Estimates, from a fitted model

For each compound: ML-estimated refractive index; ML-estimated Debye temperature [K]; ML-estimated band-gap energy [eV]
RbSc(SO4)2 | 1.58 360 5.9
Rb2Mg2Se3O12 | 1.60 330 5.1
SrCl2O6 | 1.56 269 7.4
Rb2Mg2Ti2Pb2O9 | 1.93 278 3.7
PHBr6 | 2.05 117 3.0
BeHg2Te3 | 3.31 165 0.9
ScAs2H5O9 | 1.63 396 5.4
SiPbS3 | 2.62 214 2.6
Zn0.92Fe0.08S | 2.36 336 3.2
LiEu2BiO5 | 2.20 316 2.7
NiIrO3 | 2.62 385 0.64
KNiI3 | 2.13 126 1.5
As6Se7 | 3.11 163 1.9
Nb0.9Ta0.1F5 | 1.48 228 6.1
P0.1As1.9O5 | 1.81 488 4.0
K2Ni2(CrO4)3 | 1.96 346 1.6